Task: estimate the ML-r²SCAN+rVV10, quasi-harmonic to first order result for AgTb2AsTe2 [R-3m].
Answer: mean linear thermal expansion coefficient at room temperature from r2SCAN 13.8 ppm/°C

Q: What does ML-r²SCAN and r²SCAN+rVV10 give for KPrS₂ [R3̄m, rhombohedral]?
A: The electronic part of the relative permittivity (εel) is 4.62.

Task: estimate the ML-r²SCAN+rVV10 result for La4AsSeS2 [P42/mmc].
Answer: shear modulus 42.7 GPa

Q: What does ML-r²SCAN with HSE06's shift give for Al₀.₇₅Si₀.₁₈Sc₀.₀₇O₁.₅₉ glass (remark: a learned potential made the glass; this method failed a lab check)?
A: The predicted Eg (Tauc) is 6.07 eV.

Task: estimate the ML-r2SCAN meta-GGA result for amorphous Si39In33S28 oxide (remark: a learned potential made the glass).
Answer: static dielectric constant 7.00

Task: estimate the ML-r²SCAN+rVV10 with HSE06 band edges result for P3121 Te(10-10) on Fm-3m Mg2Si(111).
Answer: valence band lineup (Te measured from Mg₂Si) -0.04 eV

Task: estimate the ML-r2SCAN meta-GGA result for Ba₄PdTl₃ [P4/mmm, tetragonal].
Answer: predicted band gap Eg 0.00 eV

Q: What does ML-r2SCAN meta-GGA give for the (001) surface of LaBiS3 [P21/c]?
A: The E_vac − E_VBM is 5.38 eV.

Task: estimate the ML model of the study of a defect (r²SCAN, against HSE06's band edges, with one trapped carrier's self-interaction removed) result for a substitutional sodium impurity at the zinc site (Na_Zn) in Zn₂PN₃ [Cmc2₁, orthorhombic] (remark: further charges may be stable).
Answer: defect formation energy (DFE) with EF at the center of the band gap, under defect-favoring growth conditions 1.14 eV

Task: estimate the ML-r²SCAN+rVV10 result for SrNa₂SnSe₄ [P2/m, monoclinic] (at 300 K).
Answer: κ_lat without phonon-isotope scattering 1.63 W/(m·K)

Q: What does ML-r2SCAN meta-GGA give for Cu alloyed with Bi (T = 750 K)?
A: The free energy of solute segregation to grain boundaries is -1.02 eV.

Q: What does ML-r2SCAN meta-GGA give for ordered Sn₀.₅Si₀.₅Se₂ [I4̄, tetragonal]?
A: The enthalpy of formation is -0.44 eV/atom.

Q: What does ML-r2SCAN meta-GGA give for RhTi on amorphous HfO2 with 2 O/nm² between them (remark: a learned potential made the glass)?
A: The unrelaxed Wad is 3.55 J m-2.

Task: estimate the ML-r2SCAN meta-GGA result for CuCoPdCa [F4̄3m, cubic].
Answer: plasma frequency ωp 3.97 eV

Q: What does ML-r²SCAN+rVV10 give for CeSe₂Mg [Cc, monoclinic]?
A: The predicted band gap Eg is 0.29 eV.

Task: estimate the ML-r²SCAN with HSE06 band edges result for the CdZnTe₂ (110)–ZrIr₂ interface (remark: this method failed a lab check).
Answer: electron Schottky barrier 0.42 eV

Q: What does ML-HSE06+SOC give for In₀.₁₈₇₅Ga₀.₈₁₂₅As₀.₀₆₂₅Sb₀.₉₃₇₅/Al₀.₂₅Ga₀.₇₅P₀.₅Sb₀.₅ (substrate: InSb(001)) (remark: this method failed a lab check)?
A: The conduction band lineup (Al₀.₂₅Ga₀.₇₅P₀.₅Sb₀.₅ measured from In₀.₁₈₇₅Ga₀.₈₁₂₅As₀.₀₆₂₅Sb₀.₉₃₇₅) is 0.00 eV.

Q: What does ML-r²SCAN on a learned potential's paths give for copper vacancy (v_Cu) diffusion in wurtzite-stannite Cu₂MgSiS₄ (ion charge: 1, path: the easiest)?
A: The Em is 0.84 eV.

Q: What does ML-HSE06 hybrid DFT give for Dy on Ru's site in Ru3Se2S3O [Pmn21] (remark: further charges may be stable; 4f levels left out)?
A: The transition level ε(1+/0) measured from the VBM is 0.62 eV.

Task: estimate the ML-r2SCAN meta-GGA result for the (021) Fe₂Te₃Al surface [Cmmm, orthorhombic].
Answer: work function φ 4.81 eV

Q: What does ML-r²SCAN+rVV10 give for ordered Hf₀.₁₂₅Zr₀.₈₇₅Se₂O₆ [Pa3̄, cubic]?
A: The enthalpy of formation is -1.85 eV/atom.

Task: estimate the ML-r2SCAN meta-GGA result for the (120) surface of Ru3SeS5 [Pmn21] (from the bulk band edges).
Answer: E_vac − E_VBM 5.28 eV

Task: estimate the ML-r2SCAN meta-GGA result for NdNiScSi2 [I-4m2].
Answer: shear modulus 67 GPa

Task: estimate the ML-HSE06 hybrid DFT result for CaCuMgF₆ [P3̄1c, trigonal].
Answer: electronic part of the relative permittivity (εel) 2.06

Task: estimate the ML-r²SCAN, quasi-harmonic to first order result for FeSnGePb [Pm, monoclinic].
Answer: mean linear thermal expansion coefficient at room temperature from r2SCAN 16.2 ppm/°C

Task: estimate the ML-r2SCAN meta-GGA result for the (101̄) Fe₂CoO₆ surface [P2₁/m, monoclinic].
Answer: E_vac − E_VBM 6.97 eV

Task: estimate the ML-r²SCAN+rVV10 result for the (0001) ordered CsTaTe₀.₂₅SeS₁.₇₅ surface [R3̄, rhombohedral] (from the bulk band edges).
Answer: E_vac − E_VBM 4.86 eV

Q: What does ML-DFT (PBEsol) give for ScRuCu4 [F-43m]?
A: The K0 is 171 GPa.

Q: What does ML-r²SCAN with HSE06's shift give for aluminum magnesium oxynitride glass (Mg/(Al+Mg) = 0.18, N/(N+O) = 0.35) (remark: a learned potential made the glass; this method failed a lab check)?
A: The predicted Eg (Tauc) is 4.18 eV.

Task: estimate the ML-r2SCAN meta-GGA result for Ca₆Mg₂₃ [Fm3̄m, cubic].
Answer: K0 32.6 GPa

Task: estimate the ML-r2SCAN meta-GGA result for a neutral missing manganese atom (v_Mn) in TiMn₂Pt₅ [Cmmm, orthorhombic] (Mn-rich).
Answer: ΔEf 2.23 eV

Q: What does an ML model of the study of a defect (r²SCAN, against HSE06's band edges, with one trapped carrier's self-interaction removed) give for hydrogen at an interstitial site (Hᵢ) in MgSiO₃ [Cmme, orthorhombic] (remark: further charges may be stable)?
A: The defect formation energy (DFE) with EF at the center of the band gap, under defect-favoring growth conditions is 1.26 eV.